Estimated by a model fitted to DFT

- NbAs2(001)/MoSi2(110): ML-predicted r²SCAN+rVV10 work of separation 3.05 J/m²
- CaBr2(010)/ScPdSb(100): ML-predicted r²SCAN+rVV10 work of separation 0.51 J/m²
- B6P(01-12)/K2S(111): ML-predicted r²SCAN+rVV10 work of separation 0.28 J/m²
- TbHg(111)/In(101): ML-predicted r²SCAN+rVV10 work of separation 2 J/m²
- Au(001) on ZrSi(210) (FeB structure): ML-predicted r²SCAN+rVV10 (remark: this method has passed no lab check, and failed one on pairs that react) work of separation 2.68 J/m²
- hexagonal Co(10-11)/Ca3PN(100): ML-predicted r²SCAN+rVV10 (remark: this method failed a lab check: work of separation) work of separation 1.86 J/m²
- Ta2O5(110)/HgCdO2(11-1): ML-predicted r²SCAN+rVV10 work of separation 0.98 J/m²
- ScTe(10-10)/AgInSe2(101): ML-predicted r²SCAN+rVV10 (remark: this method failed a lab check: work of separation) work of separation 0.49 J/m²
- I41/amd Mg2NF(001) on R-3m RbSmO2(10-11): ML-predicted r²SCAN+rVV10 work of separation 0.48 J/m²
- Pm-3m TmAu(100) on Fm-3m AgCl(100): ML-predicted r²SCAN+rVV10 (remark: this method failed a lab check: work of separation) work of separation 2.29 J/m²
- NbGe2(10-10)/CuAl(001): ML-predicted r²SCAN+rVV10 work of separation 2.76 J/m²
- SrCO3(001)/Ca2GeO4(010): ML-predicted r²SCAN+rVV10 work of separation 1.28 J/m²
- ScRh3(100)/TmNiSb(100): ML-predicted r²SCAN+rVV10 (remark: this method failed a lab check: work of separation) work of separation 3.52 J/m²
- ZrRh3(110)/TiSi2(021) [Cmcm]: ML-predicted r²SCAN+rVV10 work of separation 5.19 J/m²
- CaWO4(112)/RbLuO2(10-14): ML-predicted r²SCAN+rVV10 work of separation 0.85 J/m²
- LaB6(111)/Tl2PtCl6(111): ML-predicted r²SCAN+rVV10 (remark: this method failed a lab check: work of separation) work of separation 0.64 J/m²
- MgCu2(110)/BaBiO3(10-1): ML-predicted r²SCAN+rVV10 (remark: this method failed a lab check: work of separation) work of separation 2.64 J/m²
- V3Ge(110)/LuMg(111): ML-predicted r²SCAN+rVV10 work of separation 3.29 J/m²
- Cr2AlC(0001)/Zn(0001): ML-predicted r²SCAN+rVV10 work of separation 3.45 J/m²
- CaPtO3(110)/Cs2PtCl6(110): ML-predicted r²SCAN+rVV10 work of separation 0.78 J/m²
- PtS(112)/Ba4As2O(001): ML-predicted r²SCAN+rVV10 work of separation 1.76 J/m²
- I-42d CuGaS2(110) on F-43m ZnTe(110): ML-predicted r²SCAN+rVV10 work of separation 0.22 J/m²
- Pm-3m LaB6(111) on P63/mmc Ti(0001): ML-predicted r²SCAN+rVV10 work of separation 4.07 J/m²
- MgF2(100)/tetragonal ZrO2(101): ML-predicted r²SCAN+rVV10 work of separation 1.14 J/m²
- tetragonal ZrO2(001)/BeSe(110): ML-predicted r²SCAN+rVV10 work of separation 1.51 J/m²
- rhombohedral LaAlO3(10-14)/GeSe(001): ML-predicted r²SCAN+rVV10 work of separation 0.74 J/m²
- P21/c BaO2H2(001) on R-3 YI3(0001): ML-predicted r²SCAN+rVV10 work of separation 0.22 J/m²
- ZrN(100)/cubic SrZrO3(110): ML-predicted r²SCAN+rVV10 (remark: this method failed a lab check: work of separation) work of separation 1.46 J/m²
- YCu5(0001)/Ag2BaS2(10-11): ML-predicted r²SCAN+rVV10 (remark: this method failed a lab check: work of separation) work of separation 1.31 J/m²
- Li(100)/PrHg(100): ML-predicted r²SCAN+rVV10 work of separation 1.46 J/m²
- LaH2(111)/Ti9Se2(100): ML-predicted r²SCAN+rVV10 work of separation 1.91 J/m²
- BaI2(001)/MgAl2Se4(0001): ML-predicted r²SCAN+rVV10 work of separation 0.18 J/m²